* La2BiO2 [I4/mmm], (102) surface: ML-DFT (PBEsol) surface energy 0.76 J/m2